Machine-learning estimates for real and hypothetical materials:

With ML-r2SCAN+U, we obtain for W2Gd3O7 (Cmc21) a birefringence at 589 nm of 0.31.
With ML-r²SCAN, we obtain for Sr2Mn12Au7 (P-6) a highest plasma frequency of 2.71 eV.